The numbers that follow are not calculations or measurements: all are machine-learned estimates of what the specified method would give. Some random noise has been added.

Using ML-predicted r2SCAN+rVV10, we find that the relaxed work of separation (cost per unit area of detaching the film, with the impurity on the more favourable face) for the NiAl(110)/YB2(10-11) (aluminium diboride structure) interface after the addition of an amount of Cl equivalent to 0.25 ML (remark: this method has passed no lab check, and failed one on pairs that react) is 0.22 J/m².
ML-predicted r2SCAN impurity-modified work of separation for Pt(001) bonded to lithium niobate-type LiNbO3(11-20) with 6.1e14 atoms/cm² of Cl in between (remark: not checked against measurements): 0.0 J/m².
For the impurity-modified work of separation for the In(101)/HfO2(-111) (baddeleyite structure) interface with 5.3 N atoms per square nanometre (remark: this method failed a lab check: a work of adhesion's change between two substrates), the ML-predicted r2SCAN+rVV10 value is about 0.75 J/m2.
ML-predicted r2SCAN | In(101) on N-ended tungsten carbide-type TaN(0001) with an amount of S equivalent to 0.43 ML between them (remark: not checked against measurements) | relaxed separation work (lower of the values for leaving the impurity on the film or on the substrate) | about 0.87 J/m²
At the ML-predicted r2SCAN+rVV10 level, the relaxed film-substrate work of separation for TiN(001) on LaPO4(010) (monazite structure) with B at 7.0 atoms per nm² trapped beneath the film (remark: this method failed a lab check: a work of adhesion's change between two substrates) is 0.81 J/m2.
Property: separation energy per unit area (after relaxation, impurity kept on the side that minimizes the energy); system: an overlayer of Ni(111) on α-silicon nitride-type Si3N4(0001) with 1.2e15 B atoms per square centimetre at the buried interface (remark: this method failed its lab check); ML-predicted r2SCAN+rVV10 value: 1.93 J/m².
